# Approximate values from a learned model for materials that may not exist (not calculations)

Na4CaPd (#63), (130) facet / ML-DFT-r2SCAN / γ_surf 0.31 J m⁻²
Sc5Se7 (#11), (10-1) facet / ML-DFT-r2SCAN / γ_surf 0.45 J m⁻²